Surrogate-model predictions

Pnma Cr3C2(001) on R-3 Pd20Te7(11-20)
functional: ML-r2SCAN+rVV10
work of separation per unit area: 3.25 J m⁻²